Estimates, from a fitted model

# ML-estimated index n; ML-estimated characteristic Debye temperature [K]; ML-estimated fundamental gap [eV]
Zn<sub>0.986</sub>Te<sub>0.755</sub>Bi<sub>0.0026</sub>Sb<sub>0.2564</sub> = 3.1 234 1.53
Ca0.38Mn0.0155Sr0.2945Ba0.31F2 = 1.4 354 8.44
CdHI (P4/nmm) = 2.2 125 3.43
LiFe<sub>0.38</sub>Mn<sub>1.62</sub>O<sub>4</sub> = 2.4 534 1.24
AgCO = 2.1 232 2.61
Pb0.5595Ba0.0295Cd0.292Sr0.119F2 = 1.7 239 5.41
F<sub>2</sub> = 1.4 157 6.13
Cs2CoTe2H12O14 = 1.6 279 3.10